ML-DFT (r2SCAN) gives EuMgPdH₄ [P1̄, triclinic] a minimum lattice thermal conductivity of 0.89 W/(m K).
ML-DFT (r2SCAN) predicts that La6Y4Pd2Au3 [P-62m] (remark: probably metallic, and in good metals electrons carry most of the heat) has a minimum lattice thermal conductivity of 0.357 W/(m K).
ML-DFT (r2SCAN) gives YMgAuO3 [P21/m] a minimum lattice thermal conductivity of 0.87 W/(m K).
ML-DFT (r2SCAN) predicts that LaFeZn₂In₂ [P3̄m1, trigonal] (remark: probably metallic, and in good metals electrons carry most of the heat) has a minimum lattice thermal conductivity of 0.603 W/(m K).
ML-DFT (r2SCAN) predicts that Ti₄ScSb₃ [Pmmm, orthorhombic] (remark: probably metallic, and in good metals electrons carry most of the heat) has a minimum lattice thermal conductivity of 0.807 W/(m K).
ML-r2SCAN+rVV10 gives Cs₂Mg₃S₄ [Ibam, orthorhombic] a minimum lattice thermal conductivity of 0.534 W/(m K).
ML-DFT (r2SCAN) predicts that CaGaAs [Pnma, orthorhombic] (remark: probably metallic, and in good metals electrons carry most of the heat) has a minimum lattice thermal conductivity of 0.672 W/(m K).
ML-DFT (r2SCAN) gives Th₂Pd₂AlBi [I4̄2d, tetragonal] a minimum lattice thermal conductivity of 0.514 W/(m K).
ML-r2SCAN+rVV10 gives Sb₂Te₂S [R3m, rhombohedral] a minimum lattice thermal conductivity of 0.395 W/(m K).
ML-DFT (r2SCAN) gives LuCo₆Ga₆ [Immm, orthorhombic] (remark: probably metallic, and in good metals electrons carry most of the heat) a minimum lattice thermal conductivity of 1.05 W/(m K).
ML-r2SCAN+rVV10 predicts that Ca₅SrBi₄ [C2/m, monoclinic] has a minimum lattice thermal conductivity of 0.327 W/(m K).
ML-DFT (r2SCAN) predicts that Y₁₄In₉CuSi₂₁AgPt₂₈ [P4/mmm, tetragonal] (remark: probably metallic, and in good metals electrons carry most of the heat) has a minimum lattice thermal conductivity of 0.731 W/(m K).
ML-DFT (r2SCAN) gives AcLa₂Rh₄As₄ [Pmmm, orthorhombic] (remark: probably metallic, and in good metals electrons carry most of the heat) a minimum lattice thermal conductivity of 0.690 W/(m K).
ML-DFT (r2SCAN) gives TiTa5C5 [C2/m] (remark: probably metallic, and in good metals electrons carry most of the heat) a minimum lattice thermal conductivity of 1.49 W/(m K).
ML-DFT (r2SCAN) gives ErAl₃ (erbium trialuminide) [R3̄m, rhombohedral] (remark: probably metallic, and in good metals electrons carry most of the heat) a minimum lattice thermal conductivity of 0.97 W/(m K).
ML-r2SCAN+U gives Sc₈O₁₃ [R3̄, rhombohedral] a minimum lattice thermal conductivity of 1.78 W/(m K).
ML-DFT (r2SCAN) predicts that Sn₂Ru₃PtW₃ [Fm3̄m, cubic] (remark: probably metallic, and in good metals electrons carry most of the heat) has a minimum lattice thermal conductivity of 0.84 W/(m K).
ML-r2SCAN+rVV10 gives Rb₂SrCeS₄ [P2/m, monoclinic] a minimum lattice thermal conductivity of 0.526 W/(m K).
ML-DFT (r2SCAN) gives Sc₄IrO [C2/c, monoclinic] (remark: probably metallic, and in good metals electrons carry most of the heat) a minimum lattice thermal conductivity of 0.829 W/(m K).
ML-DFT (r2SCAN) predicts that Tm₂₁Pd₃Pt₁₆ [R3m, rhombohedral] (remark: probably metallic, and in good metals electrons carry most of the heat) has a minimum lattice thermal conductivity of 0.484 W/(m K).
ML-DFT (r2SCAN) predicts that CaAu₂Zn₉ [P3̄m1, trigonal] (remark: probably metallic, and in good metals electrons carry most of the heat) has a minimum lattice thermal conductivity of 0.657 W/(m K).
ML-DFT (r2SCAN) gives Zn2CuPt6O18 [P42/m] (remark: probably metallic, and in good metals electrons carry most of the heat) a minimum lattice thermal conductivity of 1.19 W/(m K).
ML-DFT (r2SCAN) predicts that Zr₆C₂ON₂ [C2/m, monoclinic] (remark: probably metallic, and in good metals electrons carry most of the heat) has a minimum lattice thermal conductivity of 1.58 W/(m K).
ML-DFT (r2SCAN) predicts that Gd2FeGa8 [P4/mmm] (remark: probably metallic, and in good metals electrons carry most of the heat) has a minimum lattice thermal conductivity of 0.769 W/(m K).
ML-DFT (r2SCAN) predicts that Ti₂Ga₂Ge [C2/m, monoclinic] (remark: probably metallic, and in good metals electrons carry most of the heat) has a minimum lattice thermal conductivity of 1.08 W/(m K).
ML-DFT (r2SCAN) gives Co₄InO₈ [F4̄3m, cubic] (remark: probably metallic, and in good metals electrons carry most of the heat) a minimum lattice thermal conductivity of 1.51 W/(m K).
ML-DFT (r2SCAN) gives Mg13Ag2Pb12 [P42/m] (remark: probably metallic, and in good metals electrons carry most of the heat) a minimum lattice thermal conductivity of 0.349 W/(m K).
ML-DFT (r2SCAN) gives Y₂NiRhTi₄ [Amm2, orthorhombic] (remark: probably metallic, and in good metals electrons carry most of the heat) a minimum lattice thermal conductivity of 0.798 W/(m K).
ML-r2SCAN+rVV10 predicts that Sr₂GeBi₅ [Imm2, orthorhombic] (remark: probably metallic, and in good metals electrons carry most of the heat) has a minimum lattice thermal conductivity of 0.255 W/(m K).
ML-DFT (r2SCAN) gives V₂Se [C2/m, monoclinic] (remark: probably metallic, and in good metals electrons carry most of the heat) a minimum lattice thermal conductivity of 0.99 W/(m K).
ML-DFT (r2SCAN) predicts that Sn₄As₃S [Cmmm, orthorhombic] (remark: probably metallic, and in good metals electrons carry most of the heat) has a minimum lattice thermal conductivity of 0.605 W/(m K).
ML-DFT (r2SCAN) predicts that Mg₃Pd₄Ag [R3̄m, rhombohedral] (remark: probably metallic, and in good metals electrons carry most of the heat) has a minimum lattice thermal conductivity of 0.771 W/(m K).